Machine-learning estimates, not calculations

formula	symmetry	system	functional	result
rutile SnO2	P42/mnm	Ti on Sn's site next to Zn on Sn's site	estimated HSE06	binding energy (positive if they attract) (Ti_Sn(+1) + Zn_Sn(+1) → Ti_Sn–Zn_Sn(+2)) 0.43 eV
θ-Al2O3	C2/m	B on Al's site next to N on O's site	ML-HSE06	binding energy (positive if they attract) (between neutral defects) 0.38 eV